Estimates, from a fitted model

Columns: ML-estimated fundamental gap [eV]; ML-estimated heat conductivity [W/(cm K)]; ML-estimated indentation hardness [GPa]; ML-estimated modulus of elasticity [GPa]
Ba0.16Ca3.84In4SiSe12 2.34, 0.0071, 2.44, 44.1
Sr2YInSe5 2.36, 0.0086, 2.44, 58
Cd2Sb3Cl 1.17, 0.0112, 1.56, 39.6
CrK2S2O8 3.33, 0.0230, 3.61, 53
RbAl(SeO3)2 5.39, 0.0185, 3.76, 64
TaIr0.95Br0.05Sn 1.72, 0.067, 7.6, 205
DyOF 6.78, 0.051, 6.0, 188
K2PdI6 1.11, 0.0069, 0.60, 13.4
KEuSiSe4 (P21) 1.44, 0.0098, 1.84, 30.4
Zn0.8Mn0.2Ga2Se4 2.41, 0.0282, 2.98, 63
Ba2CsAg3S5 1.72, 0.00461, 1.29, 42.7
AgCd2GaSe4 1.44, 0.0124, 1.57, 46.4
Ba2GdAlSe5 2.57, 0.0075, 2.45, 57
Li7S4 4.06, 0.096, 1.92, 74
MoS1.36Se0.64 1.79, 0.354, 4.61, 94
Ca3Ta2SrO9 4.77, 0.0220, 7.7, 172
Lu2TiZnO6 3.55, 0.0247, 10.7, 206
Sn0.7Ca0.3S 1.27, 0.0098, 1.29, 61
Sm0.6Nd0.4O3H3 5.37, 0.0185, 3.25, 74
BaMg2SbAs 1.27, 0.0380, 3.41, 74
Rb2.08Sr0.998Ce0.001PO2.921 4.04, 0.0093, 2.69, 49.5
Y2CaO4 (Pnma) 5.67, 0.0301, 7.1, 167
Ba6Ge3S20SiV4 1.53, 0.0097, 3.16, 53
TlSnI3 (R3m) 1.85, 0.00293, 0.425, 18.9